These calculated values have been blurred a little, so none is exact.

Approximate HSE06 + SOC | GaAsP (31.25% P)/GeSn (6.25% Sn), coherently strained to (110)-oriented GaAs (remark: this method failed a lab check: barrier for electrons) | barrier height for electrons going from GaAs0.6875P0.3125 to Ge0.9375Sn0.0625 | about -0.45 eV
In this work, the barrier height for electrons going from GaAs to Zn0.25Cd0.75S for GaAs/ZnCdS (25% Zn), coherently strained to (110)-oriented GaAs (remark: this method failed a lab check: barrier for electrons) at the approximate HSE06 + SOC level is about -0.43 eV.
The approximate HSE06 + SOC barrier height for electrons going from Al0.125Ga0.875N to In0.0625Ga0.9375N for AlGaN (12.5% Al)/InGaN (6.25% In), coherently strained to (0001)-oriented GaN is about -0.06 eV.
In the case of β-(Al0.375Ga0.625)2O3/β-(Al0.75In0.25)2O3, coherently strained to (010)-oriented β-Al1.5In0.5O3, the barrier height for electrons going from β-Al0.75Ga1.25O3 to β-Al1.5In0.5O3 from approximate dielectric-dependent hybrid + SOC is 0.1 eV.
For the barrier height for electrons going from K0.5Ag0.5Ta0.75Nb0.25O3 to LaSc0.75In0.25O3 for K0.5Ag0.5Ta0.75Nb0.25O3/LaSc0.75In0.25O3, coherently strained to (001)-oriented LaSc0.75In0.25O3 (remark: this method failed a lab check: barrier for electrons), the approximate dielectric-dependent hybrid + SOC value is 2.88 eV.
The approximate HSE06 + SOC value of the barrier height for electrons going from In0.1875Al0.8125As0.5P0.5 to In0.3125Al0.6875As0.3125P0.6875 for In0.1875Al0.8125As0.5P0.5/In0.3125Al0.6875As0.3125P0.6875, coherently strained to (110)-oriented AlAs0.9375Sb0.0625 is -0.08 eV.
In approximate dielectric-dependent hybrid + SOC, the barrier height for electrons going from LaYO3 to Ba0.5Sr0.5ZrO3 associated with LaYO3/Ba0.5Sr0.5ZrO3, coherently strained to (001)-oriented Ba0.5Sr0.5ZrO3 (remark: this method failed a lab check: barrier for electrons) is about -1.61 eV.
System: Si0.46875Ge0.53125/Si0.625Ge0.375 on Si0.75Ge0.25(110); functional: approximate HSE06 + SOC; barrier height for electrons going from Si0.46875Ge0.53125 to Si0.625Ge0.375: 0.03 eV.
The barrier height for electrons going from BiScO3 to CaZr0.5Ti0.5O3 that approximate dielectric-dependent hybrid + SOC assigns to BiScO3/CaZr0.5Ti0.5O3, coherently strained to (001)-oriented BiScO3 (remark: this method failed a lab check: barrier for electrons) is 0.43 eV.
Q: What is the approximate dielectric-dependent hybrid + SOC barrier height for electrons going from Ba0.5Sr0.5Zr0.5Hf0.5O3 to LaScO3 for Ba0.5Sr0.5Zr0.5Hf0.5O3/LaScO3, coherently strained to (001)-oriented LaScO3 (remark: this method failed a lab check: barrier for electrons)? A: 0.82 eV.
System: GaP/Al0.375Ga0.625As0.0625P0.9375, coherently strained to (001)-oriented GaP; functional: approximate HSE06 + SOC; barrier height for electrons going from GaP to Al0.375Ga0.625As0.0625P0.9375: about -0.2 eV.
Going by approximate HSE06 + SOC, the barrier height for electrons going from In0.25Al0.75P to AlAs0.75P0.25 for InAlP (25% In)/AlAsP (25% P), coherently strained to (001)-oriented GaAs should be 0.24 eV.
As for InAlSb (87.5% In)/In0.25Al0.3125Ga0.4375Sb, coherently strained to (001)-oriented In0.625Ga0.375Sb, the barrier height for electrons going from In0.875Al0.125Sb to In0.25Al0.3125Ga0.4375Sb with approximate HSE06 + SOC comes out at 0.36 eV.
The approximate dielectric-dependent hybrid + SOC functional places the barrier height for electrons going from β-Al0.25In0.5Ga1.25O3 to β-Al0.25Ga1.75O3 for β-Al0.25In0.5Ga1.25O3/β-(Al0.125Ga0.875)2O3, coherently strained to (010)-oriented β-Ga2O3 at 0.7 eV.
What does approximate dielectric-dependent hybrid + SOC give for the barrier height for electrons going from β-AlGaO3 to β-Al1.5Ga0.5O3 of β-AlGaO3/β-Al1.5Ga0.5O3 on β-Al1.5Ga0.5O3(−201)? about 0.30 eV.
